A fitted model's guesses for possibly hypothetical materials

We ran an ML model of a dielectric-dependent hybrid with spin–orbit coupling on the SrHf0.5Sn0.5O3/SrSn0.25Ti0.75O3 interface, (001) orientation, at the in-plane lattice constant of PbZr0.25Hf0.75O3 (remark: this method failed a lab check) and found that its valence-band edge of SrHf0.5Sn0.5O3 above that of SrSn0.25Ti0.75O3 is -0.8 eV.